Machine-learning estimates, not calculations

wurtzite GaN, Fe on the Ga sublattice directly beside Ti at a site normally held by Ga by ML-estimated HSE06 → binding energy of the neutral pair 0.82 eV
germanium, complex of a Sn_Ge substitution and interstitial F by estimated HSE06 → binding energy (positive if they attract) (Sn_Ge(0) + F_i(-1) → Sn_Ge–F_i(-1)) -0.01 eV
HfZrO4 (space group Pc), nearest-neighbour configuration of Ga occupying one Hf site and the Be_i defect, an ordered alloy by estimated HSE06 → binding energy (positive if they attract) (between neutral defects) 4.08 eV
wurtzite ZnO (space group P63mc), Si atom occupying a Zn site beside a Ge atom occupying a Zn site by ML-HSE06 → binding energy of the neutral pair 0.06 eV
wurtzite AlN (space group P63mc), nearest-neighbour pair of the Fe_Al substitutional defect and C at a site normally held by Al by surrogate HSE06 → reaction energy gain for C_Al(-2) + Fe_Al(-1) → C_Al–Fe_Al(-3) 0.18 eV
hexagonal La2O3 (space group P-3m1), Cl_O substitutional defect adjacent to La at an interstitial site by ML-estimated HSE06 → binding energy evaluated at mid-gap -0.16 eV
CuAu-I ordered InGaAs2 (space group P-4m2), 1NN complex of the H_i defect with a single F atom replacing As, an ordered alloy by ML-estimated HSE06 → binding energy (positive if they attract) (Fermi level at the conduction band's bottom) 1.14 eV
α-Al2O3, complex of the Al vacancy and a Cu atom at an interstitial site by ML-predicted HSE06 → binding energy (attraction positive) for v_Al(-3) + Cu_i(+2) → v_Al–Cu_i(-1) 4.11 eV
monoclinic HfO2 (space group P21/c), W at a site normally held by Hf immediately neighbouring Ni at an interstitial site by surrogate HSE06 → neutral complex dissociation energy 0.48 eV
cubic BAs (space group F-43m), As_B substitutional defect with the Ni interstitial as its nearest neighbour by estimated HSE06 → energy lowering upon pairing, As_B(+2) + Ni_i(0) → As_B–Ni_i(+2) 0.02 eV
anatase TiO2, 1NN complex of one Nb atom in place of a host Ti atom with an interstitial Mn atom by ML-HSE06 → binding energy (positive if they attract) (Nb_Ti(+1) + Mn_i(+3) → Nb_Ti–Mn_i(+4)) -0.19 eV
zinc-blende InP, B on the In site next to Se substituting for P by estimated HSE06 → fixed-charge binding energy (q = +1) 0 eV
sphalerite ZnTe, nearest-neighbor pair of substitutional Ga on the Zn sublattice and C at a Te site by ML-estimated HSE06 → binding energy when E_F lies at mid-gap 0.96 eV
4H-SiC, Ag on C's site next to Al on Si's site by ML-estimated HSE06 → binding energy of the +1 complex 1.62 eV
MgO (space group Fm-3m), Hf substituting for Mg next to a Ni atom at an interstitial site by ML-estimated HSE06 → binding energy with pair and constituents neutral 0.68 eV
zinc-blende GaAs, nearest-neighbor pair of an extra, interstitial O atom and Li on the Ga site by ML-estimated HSE06 → binding energy in the neutral charge state 0.86 eV